formula & symmetry & case & theory & remark & result \\
\hline
LaPd4Mg2 & I4/mmm & - & ML-DFT (r2SCAN) & - & bulk modulus 98 GPa \\
monoclinic francium bismuth fluoride Fr$_3$BiF$_7$ & #8 & - & ML-DFT (r2SCAN) & - & valence-band hole effective mass 5.8 m_e \\
triclinic C$_{14}$GaI$_3$O$_{14}$Re$_4$ & #2 & - & ML-r2SCAN+rVV10 & - & formation enthalpy -0.77 eV per atom \\
hexagonal calcium thallium mercury oxide Ca$_3$Tl$_2$Hg$_4$O$_6$ & #194 & - & ML-DFT (r2SCAN) & - & clamped-ion dielectric permittivity ε(∞) 6.33 \\
junction between NaTaO$_3$ and NaSbO$_3$ on a (001) SrHfO$_3$ substrate & - & - & an ML model of a dielectric-dependent hybrid+SOC & this method failed a lab check & valence-band edge of NaTaO$_3$ above that of NaSbO$_3$ 0.37 eV \\
EuAlTeO6 & P312 & (11-22) slab & ML-DFT (r2SCAN) & - & ionization potential (IP) 6.86 eV \\
La8P3Te4Se & R-3m & (10-17) surface & ML-DFT (r2SCAN) & - & vacuum work function 2.91 eV \\
LiGaTeS & Cc & - & ML-hybrid DFT (HSE06) & - & clamped-ion dielectric permittivity ε(∞) 5.59 \\